These calculated values have been blurred a little, so none is exact

[approximate DFT-HSE06] rhombohedral perovskite AlLaO3, pair made of F substituting for O and an O vacancy: pair binding energy for F(O)^{+1} + V(O)^{0} -> (F(O)–V(O))^{+1} (energy cost of separating the pair) = 0.39 eV
[approximate DFT-HSE06] 4H-SiC, pair made of Si on the C site and interstitial O: pair binding energy for neutral defects (energy cost of separating the pair) = 0.72 eV